Estimated by a model fitted to DFT

crystal	space group	system	method	result
zircon (ZrSiO₄)	-	nearest-neighbor Hf_Si–Coᵢ pair	surrogate HSE06 hybrid DFT	E_b for Hf_Si⁰ + Coᵢ³⁺ ⇌ (Hf_Si–Coᵢ)³⁺ (energy cost of separating the pair) 0.31 eV
monoclinic HfO₂	P2₁/c, #14	nearest-neighbor Be_Hf–Mg_Hf pair	surrogate HSE06 hybrid DFT	E_b for neutral defects (energy cost of separating the pair) 1.46 eV
sapphire (Al₂O₃)	-	nearest-neighbor Ag_Al–V_O pair	estimated HSE06 hybrid DFT	E_b for Ag_Al²⁻ + V_O²⁺ ⇌ (Ag_Al–V_O)⁰ (energy cost of separating the pair) 3.1 eV
monoclinic ZrO₂	P2₁/c, #14	nearest-neighbor In_Zr–Hᵢ pair	ML-HSE06 hybrid DFT	E_b for Fermi level at the host's own trapped hole's level (energy cost of separating the pair) 0.01 eV
4H-SiC	P63mc	Be on Si's site next to interstitial Na	ML-estimated HSE06 hybrid DFT	E_b for Be_Si⁻ + Naᵢ⁺ ⇌ (Be_Si–Naᵢ)⁰ (energy cost of separating the pair) 1.12 eV
ZnO	-	nearest-neighbor F_O–Nᵢ pair	ML-predicted HSE06 hybrid DFT	E_b for F_O⁺ + Nᵢ⁺ ⇌ (F_O–Nᵢ)²⁺ (energy cost of separating the pair) -0.52 eV
InGaZnO4	P2/m	Mg on Ga's site next to Y on In's site, an ordered alloy	estimated HSE06 hybrid DFT	E_b for neutral defects (energy cost of separating the pair) 0.07 eV
hafnon (HfSiO₄)	-	nearest-neighbor Na_Hf–Coᵢ pair	surrogate HSE06 hybrid DFT	E_b for Na_Hf³⁻ + Coᵢ⁻ ⇌ (Na_Hf–Coᵢ)⁴⁻ (energy cost of separating the pair) -0.5 eV
α-quartz SiO₂	P3₂21, #154	nearest-neighbor Ca_Si–Nb_Si pair	ML-predicted HSE06 hybrid DFT	E_b for Ca_Si²⁻ + Nb_Si⁻ ⇌ (Ca_Si–Nb_Si)³⁻ (energy cost of separating the pair) -1.09 eV
ZnTe	-	nearest-neighbor Be_Zn–Oᵢ pair	ML-predicted HSE06 hybrid DFT	E_b for neutral defects (energy cost of separating the pair) 0.31 eV
CdTe	-	nearest-neighbor Na_Cd–Cᵢ pair	estimated HSE06 hybrid DFT	E_b for Na_Cd⁻ + Cᵢ²⁺ ⇌ (Na_Cd–Cᵢ)⁺ (energy cost of separating the pair) 1.02 eV
GaN	-	nearest-neighbor Sc_Ga–Y_Ga pair	ML-predicted HSE06 hybrid DFT	E_b for Sc_Ga⁰ + Y_Ga⁰ ⇌ (Sc_Ga–Y_Ga)⁰ (energy cost of separating the pair) 0 eV